Output of a DFT surrogate (not first-principles results)

We ran ML-r2SCAN+rVV10 with HSE06 band edges on Pm-3m FeCo(110)/Cmc2_1 HfGeTe4(010) (remark: this method failed a lab check) and found that its electron Schottky barrier is 0.4 eV.
When R-3c Ni3C(10-14)/Fm-3m CaF2(111), coincidence cell 2 is calculated with ML-r2SCAN+rVV10 with HSE06 band edges (remark: this method failed a lab check), the electron Schottky barrier is 3.3 eV.
When Pm-3m Ti3AlN(110)/F-43m BAs(100) is calculated with ML-r2SCAN+rVV10 with HSE06 band edges (remark: this method failed a lab check), the electron Schottky barrier is 1.2 eV.
When Pm-3m SrHg(100)/Cmc2_1 Bi2GeO5(100), coincidence cell 2 is calculated with ML-r2SCAN+rVV10 with HSE06 band edges (remark: this method failed a lab check), the electron Schottky barrier is 0.5 eV.
We ran ML-r2SCAN+rVV10 with HSE06 band edges on P4_2/mnm IrO2(100)/P4mm BaTiO3(100) (remark: this method failed a lab check) and found that its electron Schottky barrier is 1.1 eV.
We ran ML-r2SCAN+rVV10 with HSE06 band edges on Fm-3m HoAs(100) on F-43m ZnSe(110) (remark: this method failed a lab check; 4f levels left out) and found that its electron Schottky barrier is 0.9 eV.
We ran ML-r2SCAN+rVV10 with HSE06 band edges on I4/mmm In(001)/Fm-3m NaCl(100) (remark: this method failed a lab check) and found that its electron Schottky barrier is 2.8 eV.
We ran ML-r2SCAN+rVV10 with HSE06 band edges on P-31m Ta2N(10-10)/I4/mmm Sr2TiO4(001) (remark: this method failed a lab check) and found that its electron Schottky barrier is -0.1 eV.
We ran ML-r2SCAN+rVV10 with HSE06 band edges on P4/nmm TaMoN(001)/F-43m VFeSb(110) (remark: this method failed a lab check) and found that its electron Schottky barrier is 0.8 eV.
When P6_3/mmc Re(0001)/Fm-3m GeTe(111) is calculated with ML-r2SCAN+rVV10 with HSE06 band edges (remark: this method failed a lab check), the electron Schottky barrier is 0.1 eV.
We ran ML-r2SCAN+rVV10 with HSE06 band edges on Pm-3m TbMg(110)/I4/mmm Ca4As2O(101) (remark: this method failed a lab check; 4f levels left out) and found that its electron Schottky barrier is 0.3 eV.
When I4/mcm Zr2Si(001)/R-3m GeSb2Te4(0001) is calculated with ML-r2SCAN+rVV10 with HSE06 band edges (remark: this method failed a lab check), the electron Schottky barrier is 0.0 eV.
We ran ML-r2SCAN+rVV10 with HSE06 band edges on Cmcm TiSi2(010)/P2_13 RuGe(100) (remark: this method failed a lab check) and found that its electron Schottky barrier is 0.3 eV.
When P2_1/c MoO2(100)/F-43m AlP(110) is calculated with ML-r2SCAN+rVV10 with HSE06 band edges (remark: this method failed a lab check), the electron Schottky barrier is 1.0 eV.
We ran ML-r2SCAN+rVV10 with HSE06 band edges on P2_13 CoSi(100)/F-43m BeS(110) (remark: this method failed a lab check) and found that its electron Schottky barrier is 1.8 eV.
We ran ML-r2SCAN+rVV10 with HSE06 band edges on Pnma IrSi(011)/P6_3/mmc LaSeF(0001) (remark: this method failed a lab check) and found that its electron Schottky barrier is 0.3 eV.